These calculated values have been blurred a little, so none is exact

Formula	Space group	Case	Method	Thermodynamic -2/-3 level above the valence band [eV]
monoclinic HfO2	P21/c	first-neighbour pair formed by one Sr atom in place of a host Hf atom and substitutional W on the Hf site	approximate HSE06	5.46